Estimated by a model fitted to DFT

ML-predicted r²SCAN+rVV10 run on hexagonal FeSn (10-10) on a bcc Na (100) substrate finished: work of interfacial separation = 1.21 J/m2